Calculated results with some random noise added

approximate hybrid DFT (HSE06) predicts that a V$_{\mathrm{Si}}$-Li$_{\mathrm{i}}$ pair in alpha-quartz SiO$_{2}$ (P3$_{2}$21, No. 154) (remark: the host may rearrange around v_Si–Li_i(+1)) has a binding energy of the complex (V$_{\mathrm{Si}}^{0}$ + Li$_{\mathrm{i}}^{+1}$ ⇌ (V$_{\mathrm{Si}}$-Li$_{\mathrm{i}}$)$^{+1}$, energy released on pairing) of 0.15 eV.
approximate hybrid DFT (HSE06) predicts that a S$_{\mathrm{N}}$-H$_{\mathrm{i}}$ pair in c-BN has a binding energy of the complex (E$_{F}$ at the CBM, energy released on pairing) of 1.53 eV.
approximate hybrid DFT (HSE06) gives a Na$_{\mathrm{Ca}}$-F$_{\mathrm{i}}$ pair in cubic CaF$_{2}$ a binding energy of the complex (Na$_{\mathrm{Ca}}^{0}$ + F$_{\mathrm{i}}^{0}$ ⇌ (Na$_{\mathrm{Ca}}$-F$_{\mathrm{i}}$)$^{0}$, energy released on pairing) of 0.61 eV.
approximate hybrid DFT (HSE06) predicts that a F$_{\mathrm{O}}$-Na$_{\mathrm{Mg}}$ pair in MgO (Fm$\bar{3}$m, No. 225) has a binding energy of the complex (E$_{F}$ at the VBM, energy released on pairing) of 0.4 eV.
approximate hybrid DFT (HSE06) predicts that a P$_{\mathrm{C}}$-C$_{\mathrm{i}}$ pair in 4H-SiC (P6$_{3}$mc, No. 186) (remark: P_C–C_i(0) is lower with its parts further apart) has a binding energy of the complex (P$_{\mathrm{C}}^{+1}$ + C$_{\mathrm{i}}^{-1}$ ⇌ (P$_{\mathrm{C}}$-C$_{\mathrm{i}}$)$^{0}$, energy released on pairing) of 0.18 eV.
approximate hybrid DFT (HSE06) gives Be on Ga's site next to Te on As's site in zinc-blende GaAs (F-43m) a binding energy of the complex (E$_{F}$ at midgap, energy released on pairing) of 0.51 eV.
approximate hybrid DFT (HSE06) predicts that Zn on Ga's site next to Zn on Ga's site in InGaZnO4 (P2/m) (an ordered alloy) has a binding energy of the complex (Zn$_{\mathrm{Ga}}^{-1}$ + Zn$_{\mathrm{Ga}}^{-1}$ ⇌ (Zn$_{\mathrm{Ga}}$-Zn$_{\mathrm{Ga}}$)$^{-2}$, energy released on pairing) of -0.48 eV.
approximate hybrid DFT (HSE06) predicts that a C$_{\mathrm{N}}$-P$_{\mathrm{Si}}$ pair in sinoite (Si$_{2}$N$_{2}$O) has a binding energy of the complex (E$_{F}$ at the VBM, energy released on pairing) of 0.19 eV.